These calculated values have been blurred a little, so none is exact.

Modelling Te(10-10) (P3<sub>1</sub>21) deposited on Si(100) (Fd-3m) with approximate r2SCAN+rVV10, one finds that the work per unit area to separate the interface into two free surfaces is about 0.9 J m-2.
Turning to AlGa<sub>3</sub>N<sub>4</sub>(010) (Cm) [wurtzite (11-20)] deposited on Sb<sub>2</sub>Te<sub>3</sub>(0001) (R-3m), the approximate r2SCAN+rVV10 work per unit area to separate the interface into two free surfaces amounts to 0.81 J m-2.
What does approximate r2SCAN+rVV10 give for the work per unit area to separate the interface into two free surfaces of InAs(110) (F-43m) deposited on ZrO<sub>2</sub>(110) (Fm-3m)? 1.25 J m-2.
Based on approximate r2SCAN+rVV10, the work per unit area to separate the interface into two free surfaces for Ti<sub>2</sub>N(110) (P4<sub>2</sub>/mnm) deposited on Ti<sub>2</sub>AlN(10-10) (P6<sub>3</sub>/mmc) is estimated at 3.13 J m-2.
For Nb<sub>3</sub>Si(110) (P4<sub>2</sub>/n) deposited on Te<sub>2</sub>O<sub>5</sub>(001) (P2<sub>1</sub>) (remark: this method failed a lab check: work of separation), the work per unit area to separate the interface into two free surfaces at the approximate r2SCAN+rVV10 level of theory is 4.31 J m-2.
Question: For Fd-3m Ge(100) on Cmcm DyCl3(001), what is the work per unit area to separate the interface into two free surfaces in approximate r2SCAN+rVV10? Answer: about 0.4 J m-2.
According to approximate r2SCAN+rVV10, the work per unit area to separate the interface into two free surfaces for PtSi(100) (Pnma) deposited on BaTiO<sub>3</sub>(100) (P4mm) (remark: this method failed a lab check: work of separation) equals 2.0 J m-2.
For a system consisting of Pm-3m NiAl(110) on I-4 Ti3Ge(110), the approximate r2SCAN+rVV10 work per unit area to separate the interface into two free surfaces is 2.6 J m-2.
Turning to Pm-3m TaIr3(110) on Fm-3m ZrN(100), the approximate r2SCAN+rVV10 work per unit area to separate the interface into two free surfaces amounts to 3.34 J m-2.
What does approximate r2SCAN+rVV10 give for the reversible work per unit area to separate the interface into two free surfaces of Be(0001)/CrB-type YSi(010)? 2.1 J m-2.
Q: What is the approximate r2SCAN+rVV10 work per unit area to separate the interface into two free surfaces for BaMg<sub>2</sub>Bi<sub>2</sub>(0001) (P-3m1) deposited on CdSe(10-10) (P6<sub>3</sub>mc)? A: about 0.7 J m-2.
Note that the approximate r2SCAN+rVV10 reversible work per unit area to separate the interface into two free surfaces for Ag(001)/C49-type ZrSi<sub>2</sub>(001) is 2.26 J m-2.
In this work, the work per unit area to separate the interface into two free surfaces for CaO<sub>2</sub>(001) (I4/mmm) deposited on SrNiF<sub>6</sub>(11-20) (R-3m) at the approximate r2SCAN+rVV10 level is about 0.88 J m-2.
The approximate r2SCAN+rVV10 result for the work per unit area to separate the interface into two free surfaces of Ta<sub>3</sub>AlC<sub>2</sub>(0001) (P6<sub>3</sub>/mmc) deposited on LuPd(111) (Pm-3m) is about 3.62 J m-2.
